Machine-learning estimates, not calculations

Formula; Theory; Remark; W_sep [J/m2]
P63/mmc Ti(10-11) on Pmmn RuB2(001); surrogate r2SCAN+rVV10; -; 5.62
zirconium(10-11)/discandium carbide (0001); surrogate r2SCAN+rVV10; -; 2.74
hexagonal cobalt(0001)/Hf3AlN(001); surrogate r2SCAN+rVV10; -; 3.96
cesium(100)/nickel antimonide (10-11); surrogate r2SCAN+rVV10; -; 1.04
indium phosphate (011)/zinc germanium nitride (010); surrogate r2SCAN+rVV10; -; 1.32
tantalum(110)/pentatungsten trisilicide (100); surrogate r2SCAN+rVV10; -; 3.64
Al3Sc(111)/Si-terminated trimolybdenum silicide (110) stack; surrogate r2SCAN+rVV10; this method has passed no lab check, and failed one on pairs that react; 2.74
lanthanum monosulfide (100)/VNi3(112); surrogate r2SCAN+rVV10; -; 2.46